Machine-learning estimates for possibly hypothetical materials

- CuAlSeS (No. 9): ML-DFT-r2SCAN high-frequency edge of the phonon DOS 468 1/cm
- Te₃H₈CO₂ (No. 14): ML-r2SCAN+rVV10 high-frequency edge of the phonon DOS 3436 1/cm
- tritin octafluoride (No. 14): ML-r2SCAN+rVV10 high-frequency edge of the phonon DOS 598 1/cm
- K₃NaRuO₄ (No. 15): ML-DFT-r2SCAN high-frequency edge of the phonon DOS 703 1/cm
- SrBe₅Se₂O₄ (No. 12): ML-r2SCAN+rVV10 high-frequency edge of the phonon DOS 1035 1/cm
- cesium hexafluorotantalate (No. 148): ML-r2SCAN+U high-frequency edge of the phonon DOS 699 1/cm
- Y₂ScTaO₇ (No. 74): ML-DFT-r2SCAN high-frequency edge of the phonon DOS 858 1/cm
- terbium oxysulfide (No. 164): ML-DFT-r2SCAN high-frequency edge of the phonon DOS 558 1/cm
- LiHfO(PO₄) (No. 15): ML-DFT-r2SCAN high-frequency edge of the phonon DOS 1181 1/cm
- LaCuMnS₃ (No. 11): ML-DFT-r2SCAN high-frequency edge of the phonon DOS 309 1/cm
- MgB₅O₇F₃ (No. 36): ML-DFT-r2SCAN high-frequency edge of the phonon DOS 1495 1/cm
- Bi₂CoO₃(SO₄) (No. 57): ML-r2SCAN+U high-frequency edge of the phonon DOS 1151 1/cm